Estimates, from a fitted model

Columns: ML-estimated temperature of fusion [K]; ML-estimated bulk modulus B [gigapascals]; ML-estimated highest optical phonon frequency [cm-1]
magnesium silicide (MgSi) [No. 221] is 1130 60 330
cesium palladium chloride (CsPdCl$_{3}$) is 748 14.5 332
thallium copper iron selenide (TlCu$_{1.07}$Fe$_{0.93}$Se$_{2}$) is 1036 38.7 237
SmH2Br is 1168 38.7 1255
Al-Cd compound AlCd$_{2}$ is 650 60 207
Lu-Zn compound LuZn$_{2}$ is 1334 77 194
I1 S2 is 445 10.5 477
Fe1 O3 Sb1 is 1421 96 701
titanium bromide (TiBr$_{5}$) is 316 7.3 377
strontium carbide (Sr$_{2}$C) is 1371 32.3 359
InCl3 is 681 13.4 309
F2 Pt1 is 1049 106 466
Mn1 Pd1 Si1 is 1324 120 356
silver gold iodide (AgAuI$_{4}$) is 622 18.4 170
Ti-V-Pt compound TiV$_{2}$Pt is 1942 204 302
Au3Ni4 is 1285 175 246